Estimated by a model fitted to DFT

Compound; Theory; Remark; Work of separation [J/m²]
4H SiC(0001)A with a cubic LuMg(111) overlayer; ML-estimated r2SCAN+rVV10; this method failed a lab check: work of separation; 4.42
Pnma ThSe2(100) on Fm-3m K2O(110); ML-estimated r2SCAN+rVV10; -; 0.45
BiOCl(001) covered by Pb(111); ML-estimated r2SCAN+rVV10; this method failed a lab check: a work of adhesion's change between two substrates; 0.33
P-3m1 CaMg2Sb2(0001) on Pnnm PtO2(100); ML-estimated r2SCAN+rVV10; -; 2.61
Pnma CuSbS2(001) on I4/mmm Ba2ZnN2(001); ML-estimated r2SCAN+rVV10; -; 0.9
WSi2(101) covered by CuPd(110); ML-estimated r2SCAN+rVV10; this method has passed no lab check, and failed one on pairs that react; 3.88
ZnAl2O4(001) covered by Nb(110); ML-estimated r2SCAN+rVV10; this method failed a lab check: a work of adhesion's change between two substrates; 1.61
cubic BaS(100) with a cubic RbCl(100) overlayer; ML-estimated r2SCAN+rVV10; -; 0.57
hexagonal Ti(0001) with a tetragonal Pd4S(001) overlayer; ML-estimated r2SCAN+rVV10; -; 5.23
rhombohedral GaF3(10-14) with a trigonal GeO2(10-11) overlayer; ML-estimated r2SCAN+rVV10; -; 1.48
hexagonal Si3N4(10-10) with a tetragonal FePd(101) overlayer; ML-estimated r2SCAN+rVV10; this method failed a lab check: work of separation; 2.46
β-PbF2(111) with a cubic Yb(110) overlayer; ML-estimated r2SCAN+rVV10; this method failed a lab check: work of separation; 1.44
monoclinic Sr2Ru3O10(100) with a L10 NbIr(110) overlayer; ML-estimated r2SCAN+rVV10; -; 3
orthorhombic LaInO3(100) with an orthorhombic KO(110) overlayer; ML-estimated r2SCAN+rVV10; -; 0.88
tetragonal MnF2(100) with an α-MoGe2(001) overlayer; ML-estimated r2SCAN+rVV10; this method failed a lab check: work of separation; 0.88
orthorhombic NiGe(011) with an orthorhombic Zr3AlN(021) overlayer; ML-estimated r2SCAN+rVV10; -; 3.66
TiSi2-type RuAl2(001) with a β-Ta2N(0001) overlayer; ML-estimated r2SCAN+rVV10; this method failed a lab check: work of separation; 4.41
tetragonal La2Pd2O5(110) with an orthorhombic BaGeO3(001) overlayer; ML-estimated r2SCAN+rVV10; -; 1.07
tetragonal AgAuF4(112) with an orthorhombic ZrTe5(010) overlayer; ML-estimated r2SCAN+rVV10; this method failed a lab check: work of separation; 0.54
orthorhombic Li2PdO2(001) with a cubic SrTl(100) overlayer; ML-estimated r2SCAN+rVV10; this method failed a lab check: work of separation; 1.31
P63/mmc PdTe(0001) on Fd-3m YNi2(100); ML-estimated r2SCAN+rVV10; -; 3.64
C54-structured TiSi2(111) covered by Sr(001); ML-estimated r2SCAN+rVV10; this method has passed no lab check, and failed one on pairs that react; 1.57
tetragonal Sn(100) with a cubic LiZn(111) overlayer; ML-estimated r2SCAN+rVV10; -; 1.18
tetragonal Ni3P(101) with an orthorhombic Hf3AlN(010) overlayer; ML-estimated r2SCAN+rVV10; -; 4.71
orthorhombic Pt2Ge3(201) with an orthorhombic NiGe(001) overlayer; ML-estimated r2SCAN+rVV10; -; 2.18
rhombohedral Bi(01-12) with a rhombohedral Bi3Se4(0001) overlayer; ML-estimated r2SCAN+rVV10; -; 0.28
marcasite-type OsSb2(101) with an orthorhombic CaSO4(010) overlayer; ML-estimated r2SCAN+rVV10; -; 0.36
P63/mmc NiSb(10-11) on Fm-3m YSb(100); ML-estimated r2SCAN+rVV10; -; 1.58
orthorhombic SrHfO3(010) with a D022 NbGa3(001) overlayer; ML-estimated r2SCAN+rVV10; this method failed a lab check: work of separation; 1.2
orthorhombic MgB7(001) with a hexagonal Cd(0001) overlayer; ML-estimated r2SCAN+rVV10; this method failed a lab check: work of separation; 1.56
orthorhombic Cu2SnTe3(101) with a hexagonal NbAu2(10-10) overlayer; ML-estimated r2SCAN+rVV10; -; 2.67
P6322 Ni3N(10-11) on I4/mmm In(101); ML-estimated r2SCAN+rVV10; -; 3.2